Approximate values from a learned model for real and hypothetical materials (not simulated directly):

With ML-r2SCAN+rVV10, we obtain for the TiO₂(112) [I4₁/amd]/cubic Bi₄Si₃O₁₂(110) interface (remark: this method failed a lab check) a work of interfacial separation of 0.9 J m-2. With ML-r2SCAN+rVV10, we obtain for the α-Ti₃AlC₂(0001)/trigonal Sc₂C(011̄1) interface (remark: this method failed a lab check) a work of interfacial separation of 3.1 J m-2. With ML-r2SCAN+rVV10, we obtain for Pm-3m ScPd3(100) on Pm-3m K3OI(110) (remark: this method failed a lab check) a work of interfacial separation of 0.8 J m-2. Calculations on the trigonal MgBr₂(0001)/monoclinic TiS₃(001) interface with ML-r2SCAN+rVV10 (remark: this method failed a lab check) yield a work of interfacial separation of 0.2 J m-2. With ML-r2SCAN+rVV10, we obtain for I4/mmm WSi2(001) on Fm-3m Tl2PtCl6(111) (remark: this method failed a lab check) a work of interfacial separation of 0.9 J m-2. Calculations on Fm-3m ErAs(100) on Pm-3m ZrRh3(100) with ML-r2SCAN+rVV10 (remark: this method failed a lab check) yield a work of interfacial separation of 3.1 J m-2. Calculations on the orthorhombic CaSO₄(010)/hexagonal ZnO(0001)A interface, coincidence cell 2 with ML-r2SCAN+rVV10 (remark: this method failed a lab check) yield a work of interfacial separation of 0.9 J m-2. Calculations on the hexagonal MoP(101̄0)/orthorhombic SiS₂(010) interface with ML-r2SCAN+rVV10 (remark: this method failed a lab check) yield a work of interfacial separation of 0.2 J m-2. Calculations on the anticotunnite Cs₂S(001)/hexagonal Zr(0001) interface with ML-r2SCAN+rVV10 (remark: this method failed a lab check) yield a work of interfacial separation of 1.0 J m-2. Calculations on the rhombohedral Bi₄Se₃(0001)/trigonal Si₃N₄(101̄0) interface with ML-r2SCAN+rVV10 (remark: this method failed a lab check) yield a work of interfacial separation of 1.0 J m-2. With ML-r2SCAN+rVV10, we obtain for the B1 KI(100)/rhombohedral Sr₂NBr(0001) interface, coincidence cell 2 (remark: this method failed a lab check) a work of interfacial separation of 0.2 J m-2. Calculations on the cubic ZnSe(100)/tetragonal SnF₄(001) interface with ML-r2SCAN+rVV10 (remark: this method failed a lab check) yield a work of interfacial separation of 0.5 J m-2. With ML-r2SCAN+rVV10, we obtain for the hexagonal BN(0001)/wurtzite-stannite Cu₂HgSiSe₄(010) interface (remark: this method failed a lab check) a work of interfacial separation of 0.3 J m-2. With ML-r2SCAN+rVV10, we obtain for P41212 Ti5Si4(001) on I-42m Zr3GeO8(001) (remark: this method failed a lab check) a work of interfacial separation of 2.4 J m-2. Calculations on Fm-3m SrS(100) on R-3c InF3(01-12) with ML-r2SCAN+rVV10 (remark: this method failed a lab check) yield a work of interfacial separation of 0.8 J m-2. Calculations on the monoclinic Ni₃Sn₄(100)/cubic SrTe(100) interface with ML-r2SCAN+rVV10 (remark: this method failed a lab check) yield a work of interfacial separation of 1.2 J m-2. Calculations on the cubic LaPb₃(100)/orthorhombic PbCl₂(101) interface with ML-r2SCAN+rVV10 (remark: this method failed a lab check) yield a work of interfacial separation of 0.9 J m-2. Calculations on F-43m CdSe(110) on P63mc Ru7B3(0001) with ML-r2SCAN+rVV10 (remark: this method failed a lab check) yield a work of interfacial separation of 2.3 J m-2. With ML-r2SCAN+rVV10, we obtain for the monoclinic TaSb₂(201̄)/orthorhombic Ag₂BaSnS₄(100) interface (remark: this method failed a lab check) a work of interfacial separation of 0.6 J m-2. With ML-r2SCAN+rVV10, we obtain for the orthorhombic Rb₂PtS₂(001)/cubic CoSi(110) interface (remark: this method failed a lab check) a work of interfacial separation of 0.5 J m-2. With ML-r2SCAN+rVV10, we obtain for the cubic TaIr₃(110)/orthorhombic SrCaSi(100) interface (remark: this method failed a lab check) a work of interfacial separation of 2.9 J m-2. With ML-r2SCAN+rVV10, we obtain for the TaN(112̄0) [P6̄2m]/cubic PbSe(111) interface (remark: this method failed a lab check) a work of interfacial separation of 0.5 J m-2. Calculations on R-3m Ba3P2O8(0001) on F-43m InP(110) with ML-r2SCAN+rVV10 (remark: this method failed a lab check) yield a work of interfacial separation of 0.3 J m-2. With ML-r2SCAN+rVV10, we obtain for P-4m2 InGaAs2(100) [zincblende (110)] on P63/mmc AgCoO2(0001) (remark: this method failed a lab check) a work of interfacial separation of 1.7 J m-2.